Learned estimates of DFT results for known or invented materials (not simulated directly).

ML-HSE gives the Lu vacancy in Lu₆TeO₁₂ (#148) (remark: further charges may be stable) a (0/+) donor level above the valence band of 1.27 eV. ML-r2SCAN+rVV10 predicts that Ag₃Br₄ (#141) has an enthalpy of formation of -0.37 eV/atom. ML-r²SCAN predicts that Zr₂N (#164) has an α_V/3 at 300 K of 6.3 ppm/°C. ML-r²SCAN predicts that CaLuIO₆ (#6) has an enthalpy of formation of -2.09 eV/atom.